Q: What does ML-DFT (r2SCAN) give for La2SrGeO6 in R-3?
A: The hole effective mass mh* is 1.8 m_e.

Q: What does an ML model of a dielectric-dependent hybrid with spin–orbit coupling give for the β-Al0.75Ga1.25O3–β-Al0.5In0.5GaO3 heterointerface, pseudomorphic on β-Al0.75Ga1.25O3(010) (remark: this method failed a lab check)?
A: The valence band offset Ev(β-Al0.75Ga1.25O3) − Ev(β-Al0.5In0.5GaO3) is -0.3 eV.

Task: estimate the ML-DFT (r2SCAN) result for a (11-20) slab of dicobalt boride (Co2B) in P6_222.
Answer: γ_surf 2.7 J/m²

Task: estimate the ML-DFT (r2SCAN) result for the Be2CoFe4Si(111) surface in I4/mcm.
Answer: work function φ 4.4 eV